Machine-learning estimates (not first-principles results)

1. Cu3F16Mn3 in P-1, triclinic, (001) slab, from the bulk band edges: ML-DFT (r2SCAN) ionization energy 7.66 eV
2. PtTa2 in Fmmm, orthorhombic: ML-DFT (r2SCAN) shear modulus 92 GPa
3. Co61Fe17B22 amorphous alloy: ML-DFT (r2SCAN) (remark: a learned potential made the glass) formation energy 0.01 eV atom⁻¹
4. Au4PdTe in C2/m, monoclinic: ML-DFT (r2SCAN) shear modulus 17.7 GPa
5. LaTb4Al8Si4N2 in Cm: ML-DFT (r2SCAN) shear modulus 61 GPa
6. AsCdMgP in P63/m, hexagonal, temperature: 300 K: ML-DFT (r2SCAN) lattice thermal conductivity without isotope scattering 2.21 W/(m·K)
7. BaP2 in P21/c, monoclinic, (010) slab: ML-r2SCAN+rVV10 ionization energy 2.73 eV
8. trigonal SrMg2Bi2(0001)/tetragonal KrF2(101) heterojunction: ML-r2SCAN+rVV10 with HSE06 band edges Ev(SrMg2Bi2) - Ev(KrF2) 3.39 eV
9. FO2Ta in Cc, monoclinic: ML-DFT (r2SCAN) electronic dielectric constant 4.00
10. AgSbSe2 in Pnma, orthorhombic, Sb vacancy (VSb): ML-DD-RSH-CAM (remark: further charges may be stable) donor level (+/0) above Ev 0.31 eV
11. BiFe2Te in Pbcm, orthorhombic, (210) slab: ML-DFT (r2SCAN) work function 4.32 eV
12. C2OsSi2Ta2W3 in P-6m2, hexagonal: ML-DFT (r2SCAN) intraband plasma frequency 3.91 eV